Properties predicted by machine learning for real and hypothetical materials

We ran ML-r2SCAN+rVV10 with HSE06 band edges on Cu3Au(111) on TiO2(101) (anatase structure) and found that its electron barrier is 0.17 eV.
We ran ML-r2SCAN on Rh2TiTe6 (space group P-3m1) and found that its bulk modulus is 36.4 GPa.
When amorphous Y0.9Ge0.1O1.55 on monolayer MoTe2 is calculated with ML-r2SCAN with hybrid band edges (remark: a learned potential made the glass; this method failed a lab check), the electron barrier is 2.69 eV.
We ran ML-rev-vdW-DF2 on Al4As2Se3 (space group Cc) and found that its formation energy is -0.67 eV per atom.
We ran ML-r2SCAN+rVV10 with HSE06 band edges on monolayer α-In2Se3 (octahedral In down) on ZrN(100) (remark: this method failed a lab check) and found that its electron barrier is -0.46 eV.
When ML Bi2Te3 in contact with TaS2 is calculated with ML-r2SCAN+rVV10 with HSE06 band edges (remark: this method failed a lab check), the electron barrier is 0.51 eV.
When a-As12Ge21Ga11S56 is calculated with an ML model of a learned potential, the density is 3.24 g/cm³.
We ran ML-r2SCAN+rVV10 on the (130) surface of Fr2SiP2 (space group Ibam) (from the bulk band edges) and found that its ionization potential is 2.03 eV.
We ran ML-r2SCAN on InAlF4 (space group P4/mmm) and found that its hole mass is 2.05 m_e.
When ML α-In2Se3 (tetrahedral In down) in contact with HfTe2 is calculated with ML-r2SCAN+rVV10 with HSE06 band edges (remark: this method failed a lab check), the electron barrier is 0.91 eV.
We ran ML-r2SCAN+rVV10 on Ca2MgCl6 (space group P21/c) and found that its mean electron effective mass is 0.93 electron masses.
When a Sr(PH4)2(001) slab (space group Pbcn) (from the bulk band edges) is calculated with ML-r2SCAN, the ionization potential is 5.57 eV.